Estimated by a model fitted to DFT

Within surrogate HSE, a defect pair of Mg substituting for Ti and B substituting for Ti in rutile TiO2 (P42/mnm, tetragonal) (remark: shallow levels aren't counted) is found to have a trap depth Ec − Et (1-/3-) of 2.61 eV. Within ML-HSE, a defect pair of Mn substituting for Zn and Fe substituting for Zn in InGaZnO4 (P2/m, monoclinic) (ordered mixed crystal) (remark: shallow levels aren't counted) is found to have a trap depth Ec − Et (3+/2+) of 2.85 eV. Within estimated HSE, a defect pair of H at an interstitial site and Ca substituting for B in BN (F-43m, cubic) (remark: shallow levels aren't counted) is found to have a trap depth Ec − Et (1+/0) of 5.43 eV. Ag on Hf's site next to C on O's site in monoclinic HfO2 (P21/c) was studied in ML-estimated HSE (remark: shallow levels aren't counted), where its trap depth Ec − Et (3+/1+) equals 3.53 eV.